| formula | space group | functional | remark | result |
|---|---|---|---|---|
| amorphous P39Se31Sn18Bi12 oxide | - | ML-r²SCAN+rVV10 | a learned potential made the glass | Young's modulus 51.8 GPa |
| SiTe2 | C2/c, No. 15 | ML-B3LYP | - | electronic permittivity 7.72 |